- KCu2O2 in Imma, #74: ML-HSE06 hybrid DFT index of refraction 1.97
- MgGa3SiP5 in P21, #4: ML-r²SCAN, of the electrons alone, at long wavelengths index of refraction 2.97
- Bi3MnO7 in Ama2, #40: ML-HSE06 hybrid DFT index of refraction 2.63
- SrCaHf7O16 in R3, #146: ML-r2SCAN meta-GGA index of refraction 2.07
- GeC in P63mc, #186: ML-r2SCAN meta-GGA index of refraction 2.73
- Ge2Mo3O8 in P63mc: ML-r²SCAN+U and HSE06 index of refraction 2.41
- Ba2GeO3 in Immm, #71: ML-r2SCAN meta-GGA index of refraction 2.24
- CsSiTe2 in P42/nmc, #137: ML-r²SCAN and PBEsol index of refraction 2.44
- HfNi2O9 in Cmc21, #36: ML-HSE06 hybrid DFT index of refraction 2.07
- Gd4IrIO7 in P-1, #2: ML-HSE06 hybrid DFT index of refraction 2.16
- Sr2B3CS4O4 in P1: ML-r2SCAN meta-GGA index of refraction 1.89
- LiZn4Ni2H13 in P63/mmc: ML-HSE06 hybrid DFT index of refraction 2.21
- ZrMo2O8 in C2/m, #12: ML-r²SCAN, of the electrons alone, at long wavelengths index of refraction 2.03
- NaSr2SbTe in P4/nmm, #129: ML-HSE06 hybrid DFT index of refraction 2.56
- Sr2HgTiV2O10 in P-1, #2: ML-HSE06 hybrid DFT index of refraction 2.03
- Cu3Sc2GaO6 in P6322, #182: ML-HSE06 hybrid DFT index of refraction 2.19
- Ho4CuPb2AuSe9 in P21/c: ML-HSE06, of the electrons alone, at long wavelengths index of refraction 3.00
- Ba2Ra3CaS6 in P1, #1: ML-r²SCAN and r²SCAN+rVV10 index of refraction 2.11
- Ba2Mg3O5 in Immm: ML-r²SCAN and HSE06 index of refraction 1.86
- BaCr(PO4)2 in P-3, #147: ML-r²SCAN+U and HSE06 index of refraction 1.92
- Y3SbO7 in Cmcm: ML-HSE06 hybrid DFT index of refraction 1.93
- NdHf2F11 in Ibam, #72: ML-r2SCAN meta-GGA index of refraction 1.509
- BVO4 in Pnma, #62: ML-HSE06 hybrid DFT index of refraction 1.88
- Cd2Sn2SbN3 in C2, #5: ML-r²SCAN and r²SCAN+rVV10 index of refraction 3.48
- MgCd3S4 in P-43m: ML-r2SCAN meta-GGA index of refraction 2.22
- Ba2CrSbO6 in P63/mmc, #194: ML-HSE06 hybrid DFT index of refraction 2.04
- PbSm2ZrO7 in P2/c, #13: ML-r²SCAN, of the electrons alone, at long wavelengths index of refraction 2.20
- Ni2BiO3Br in Cm, #8: ML-r²SCAN+U+rVV10 and HSE06 index of refraction 2.22
- BaYHSe3 in Cmcm, #63: ML-r²SCAN and r²SCAN+rVV10 index of refraction 2.40
- CaMgTa3As3O14 in P-3m1: ML-HSE06 hybrid DFT index of refraction 1.95
- Cu2Mo3O8 in P63mc, #186: ML-r²SCAN+U and HSE06 index of refraction 2.63
- VCl2O9 in P-1: ML-HSE06 hybrid DFT index of refraction 1.69